# Output of a DFT surrogate

Q: What does ML-r²SCAN+rVV10 give for non-crystalline Si₀.₇₁Sc₀.₂₉O₀.₉₆₆N₀.₅₉₂ (remark: a learned potential made the glass)?
A: The density is 2.99 g/cm³.

Q: What does ML-r2SCAN meta-GGA give for PbO (Pmn2₁)?
A: The static permittivity is 30.4.